Estimated by a model fitted to DFT

Fd-3m LiGa(111) on P63/mmc Dy(0001)
functional: estimated r2SCAN+rVV10
work of interfacial separation: 1.7 J/m2

P21/c neodymium diselenide (100)/P-4m2 AlInP2(112) [zincblende (110)]
functional: estimated r2SCAN+rVV10
work of interfacial separation: 0.6 J/m2

Pmn21 Cu2MgSiS4(010)/I-42m silver zinc tin sulfide (110)
functional: estimated r2SCAN+rVV10
work of interfacial separation: 0.5 J/m2

Pm-3m SmRh(100) on Fm-3m Rb2PtCl6(111)
functional: estimated r2SCAN+rVV10
remark: this method failed a lab check: work of separation
work of interfacial separation: 1.9 J/m2

Fd-3m ZrW2(111)/P-3m1 platinum ditelluride (0001)
functional: estimated r2SCAN+rVV10
work of interfacial separation: 2.6 J/m2

Cmcm CaAg(001)/P63/m silicon nitride (10-10)
functional: estimated r2SCAN+rVV10
remark: this method failed a lab check: work of separation
work of interfacial separation: 2.4 J/m2

Cmc21 Rb2Se3(110)/R-3m KHoS2(0001)
functional: estimated r2SCAN+rVV10
work of interfacial separation: 0.5 J/m2

Fd-3m HfW2(100)/R-3m boron suboxide (01-12)
functional: estimated r2SCAN+rVV10
remark: this method failed a lab check: work of separation
work of interfacial separation: 4.8 J/m2

Al3Sc(111)/tetragonal zirconia-structured zirconia(101)
functional: estimated r2SCAN+rVV10
remark: this method failed a lab check: a work of adhesion's change between two substrates
work of separation (WoS): 1.2 J/m2

P63/mmc Pt2B(10-10)/P63/mmc ZrNi3(10-10)
functional: estimated r2SCAN+rVV10
work of interfacial separation: 4.2 J/m2

P-62m calcium monophosphide (10-10)/Cmce BaSiN2(010)
functional: estimated r2SCAN+rVV10
work of interfacial separation: 1.2 J/m2

Fm-3m zirconium carbide (100)/Fd-3m ZrW2(100)
functional: estimated r2SCAN+rVV10
work of interfacial separation: 3.7 J/m2

Fd-3m magnesium aluminate (111)/P63/mmc tungsten disulfide (0001)
functional: estimated r2SCAN+rVV10
work of interfacial separation: 0.9 J/m2

P-6m2 molybdenum phosphide (10-10)/P213 zirconium oxysulfide (100)
functional: estimated r2SCAN+rVV10
remark: this method failed a lab check: work of separation
work of interfacial separation: 1.3 J/m2

I4/mmm TiGa3(001) on Pm-3m PdCu3(100)
functional: estimated r2SCAN+rVV10
work of interfacial separation: 3.9 J/m2

R-3m Y2C(10-14) on C2/m TaSb2(20-1)
functional: estimated r2SCAN+rVV10
work of interfacial separation: 2.2 J/m2